These calculated values have been blurred a little, so none is exact.

Method: approximate DFT-HSE06; property: transition level below conduction band (+2/+1); structure: Zr on Al's site next to Zr on Al's site in wurtzite AlN (P63mc); value: about 2.1 eV.
In the approximate DFT-HSE06 description of the silicon-aluminum pair (Si<sub>La</sub>–Al<sub>La</sub>) in hexagonal lanthanum oxide, the transition level below conduction band (+1/-1) is about 1.2 eV.
Within approximate DFT-HSE06, the transition level below conduction band (+2/+1) for Sc on Hf's site next to Y on Zr's site in HfZrO4 (Pc, an ordered alloy) (remark: the host may rearrange around Sc_Hf–Y_Zr(+2); the host may rearrange around Sc_Hf–Y_Zr(+1)) comes to 5.24 eV.
If approximate DFT-HSE06 is used for the hafnium-aluminum pair (Hf<sub>Si</sub>–Al<sub>Si</sub>) in β-silicon nitride (remark: some electrons of Al_Si–Hf_Si(-2) may be the host's own), the resulting transition level below conduction band (-1/-2) is about 0.80 eV.
Our approximate DFT-HSE06 estimate of the transition level below conduction band (0/-1) for Al on Ga's site next to Mg on Ga's site in β-Ga2O3 (C2/m) is 3.07 eV.
The approximate DFT-HSE06 result for the transition level below conduction band (+8/+6) of the tungsten-sulfur pair (W<sub>Hf</sub>–S<sub>O</sub>) in m-hafnium oxide (remark: S_O–W_Hf(+8) may not be converged; S_O–W_Hf(+6) may not be converged; the host may rearrange around S_O–W_Hf(+6); the host may rearrange around S_O–W_Hf(+8); a level of S_O–W_Hf may be missing) is 5.08 eV.
Our approximate DFT-HSE06 estimate of the transition level below conduction band (0/-1) for the zirconium-magnesium pair (Zr<sub>Al</sub>–Mg<sub>Al</sub>) in corundum (alumina) is 1.45 eV.
The entry for the yttrium-barium pair (Y<sub>Hf</sub>–Ba<sub>Hf</sub>) in monoclinic hafnium oxide (remark: the host may rearrange around Ba_Hf–Y_Hf(+2); Ba_Hf–Y_Hf(0) has rearranged away from the named sites; the host may rearrange around Ba_Hf–Y_Hf(0)) records the approximate DFT-HSE06 transition level below conduction band (+2/0) as about 5.58 eV.
The transition level below conduction band (+2/0) for the hydrogen-silicon pair (H<sub>i</sub>–Si<sub>Ga</sub>) in CuAu-I ordered InGaAs<sub>2</sub> (No. 115, compositionally ordered alloy) (remark: Si_Ga–H_i(+2) can rearrange into a lower defect), according to approximate DFT-HSE06, is 0.7 eV.
Entry for C on N's site next to C on N's site in beta-Si3N4 (P63/m): approximate DFT-HSE06 transition level below conduction band (0/-2) = 2.00 eV.
Estimated transition level below conduction band (+2/+1) for Be on Ga's site next to Cl on O's site in β-Ga2O3 (C2/m) (approximate DFT-HSE06): 4.2 eV.
